Values estimated by a neural network.

compound	space group	method	shear modulus [GPa]
BiSnNi	Cmcm, No. 63	ML-r²SCAN+rVV10	25.3